# Predictions of a model fitted to DFT (not first-principles results)

compound & theory & shortest distance across [Å] \\
\hline
cubic TiRu(111)/cubic ScPt(110) interface & ML-r2SCAN+rVV10 & 2.48 \\